# Estimates from a network trained on simulations for materials that may not exist (not calculations)

When triclinic FNiO4RbTe in P-1 is calculated with ML-r2SCAN+U, the shear modulus G is 29.1 GPa.
We ran ML-r²SCAN on Ba2PtIrN2 in Amm2 and found that its shear modulus G is 40.6 GPa.
When rhombohedral MgPd7S16 in R-3 is calculated with ML-r²SCAN, the shear modulus G is 35.2 GPa.
We ran ML-r²SCAN on monoclinic NO2SiY in C2/c and found that its shear modulus G is 72 GPa.
When monoclinic Al7As4GeNi12 in Pm is calculated with ML-r²SCAN, the shear modulus G is 65 GPa.
We ran ML-r2SCAN+U on orthorhombic Mn2O17Ra2U2V8 in Amm2 and found that its shear modulus G is 78 GPa.
When hexagonal Ir5Mg8Ni5Zn2 in P6_3/mmc is calculated with ML-r²SCAN, the shear modulus G is 55 GPa.
When YCu5Si3 in Cmcm is calculated with ML-r²SCAN, the shear modulus G is 55 GPa.
When tetragonal BaHg4O5 in I4/m is calculated with ML-r²SCAN, the shear modulus G is 19.9 GPa.
When Pr3TbO6 in R-3 is calculated with ML-r²SCAN, the shear modulus G is 50 GPa.
When orthorhombic As6Cu5Li4Mg12Ru3Y6 in Pmmn is calculated with ML-r²SCAN, the shear modulus G is 48.5 GPa.
When Sc2SiTe4 in C2/m is calculated with ML-r2SCAN+rVV10, the shear modulus G is 26.7 GPa.